Learned estimates of DFT results for real and hypothetical materials (not simulated directly):

Crystal; Space group; Method; Result
Na2Sr2Pb4S9; Immm; ML-r2SCAN+rVV10 and r2SCAN; total infrared intensity 6862 km/mol
In2Bi4IrPd2 intermetallic; C2/m; ML-r²SCAN; interband ε2 (1.25 eV) 38.7
CrAs2; C2/m; ML-r²SCAN; highest plasma frequency 3.45 eV
Al2HfPt3; P-3m1; ML-r²SCAN; predicted band gap with spin-orbit coupling 0.00 eV
Ba6As2PCa; P2_1/c; ML-r2SCAN+rVV10; states at Fermi level with spin-orbit coupling 0.272 per eV per atom
Co4Ni2Ge3 (cobalt nickel germanide); Pnma; ML-r²SCAN; resistivity times mean free path 22.5 ×10⁻¹⁶ Ω m²
P-4m2 HgCdTe2(100) [zincblende (110)] on Fm-3m TiN(100); -; ML-r2SCAN+rVV10; shortest distance across 2.86 Å
In0.5625Al0.4375As/In0.625Al0.375As0.4375P0.5625 on InP(001); -; ML-HSE06 + spin-orbit coupling; predicted second layer's gap 1.61 eV